Predictions of a model fitted to DFT for materials that may not exist.

crystal & symmetry & functional & ρλ [×10⁻¹⁶ Ω m²] \\
\hline
Ba$_2$Zn$_6$GaAs & R$\bar{3}$m & ML-DFT (r2SCAN) & 29.5 \\
ScIr$_4$ZnSn$_2$ & R$\bar{3}$m & ML-DFT (r2SCAN) & 17.8 \\
BaSr$_7$Mg$_3$In$_{21}$Pd$_{32}$ & R$\bar{3}$m & ML-DFT (r2SCAN) & 19.8 \\
NiOsAsTe$_6$ & P$\bar{3}$1c & ML-r²SCAN+U & 30.6 \\
TaMn$_{10}$Nb$_6$Cr$_5$S$_2$ & I4/mmm & ML-DFT (r2SCAN) & 27.9 \\
Pb2RhB & P4/mmm & ML-r²SCAN+rVV10 & 13.7 \\
Y5CrZn4 & P4/mmm & ML-DFT (r2SCAN) & 19.3 \\
ScRu5In6 & Immm & ML-DFT (r2SCAN) & 25.9 \\
LaGaCo$_4$Pd$_4$Au & F$\bar{4}$3m & ML-DFT (r2SCAN) & 18.4 \\
Ni$_8$C & Fm$\bar{3}$m & ML-DFT (r2SCAN) & 10.1 \\
Sr$_3$Ti$_2$Al$_4$Ga$_6$SiPd & Cmm2 & ML-DFT (r2SCAN) & 34.4 \\
LaCs2ScBi4 & P2/m & ML-r²SCAN+rVV10 & 41.9 \\
Sr$_2$PtAuIn$_4$ & Amm2 & ML-DFT (r2SCAN) & 19.9 \\
Ca$_2$ZrNi$_3$Ge$_2$Ir$_3$ & Immm & ML-DFT (r2SCAN) & 19.9 \\
CrRh$_2$Pt$_3$ & Fddd & ML-DFT (r2SCAN) & 9.6 \\
Y$_2$IrAl$_7$Ge$_4$ & P$\bar{4}$2$_1$m & ML-DFT (r2SCAN) & 48.5 \\